These calculated values have been blurred a little, so none is exact

approximate HSE06 hybrid DFT gives a pair made of Ge replacing Al and Ca replacing Al in alpha-alumina (remark: some electrons of Ca_Al–Ge_Al(-4) may be the host's own; some electrons of Ge_Al(-3) may be the host's own) a binding energy for (Ca_Al–Ge_Al)′′′′ from Ca_Al′ + Ge_Al′′′ (positive = bound) of -0.58 eV.
approximate HSE06 hybrid DFT gives a pair made of Y replacing Hf and Si replacing Hf in monoclinic hafnium oxide [P2₁/c, No. 14] a binding energy for (Si_Hf–Y_Hf)′ from Si_Hf× + Y_Hf′ (positive = bound) of 0.62 eV.
approximate HSE06 hybrid DFT gives a pair made of an O-site vacancy and La replacing Zr in HZO [Pc, No. 7] (an ordered alloy) a binding energy for (La_Zr–V_O)• from La_Zr′ + V_O•• (positive = bound) of 0.81 eV.
approximate HSE06 hybrid DFT predicts that S replacing O in bixbyite indium oxide (remark: the host may rearrange around S_O(+6); S_O(+6) may not be converged; the host may rearrange around S_O(+4); S_O(+4) may not be converged) has a trap level E_t − E_v (6+/4+) of 0.91 eV.
approximate HSE06 hybrid DFT gives a pair made of Sc replacing Si and O replacing C in 4H-silicon carbide a binding energy for neutral pair from neutral constituents (positive = bound) of 4.41 eV.
approximate HSE06 hybrid DFT predicts that a pair made of Mg replacing Si and F replacing O in α-quartz silica [P3₂21, No. 154] (remark: the host may rearrange around F_O–Mg_Si(+1); the host may rearrange around Mg_Si(0)) has a binding energy for (F_O–Mg_Si)• from F_O• + Mg_Si× (positive = bound) of 2.1 eV.
approximate HSE06 hybrid DFT gives a pair made of H at an interstitial site and Ge replacing Ga in wurtzite gallium nitride [P6₃mc, No. 186] a trap level E_t − E_v (2+/0) of 2.28 eV.
approximate HSE06 hybrid DFT gives B on Al's site next to Ge on Al's site in wurtzite AlN [P63mc] a binding energy for Fermi energy at mid-gap (positive = bound) of -0.1 eV.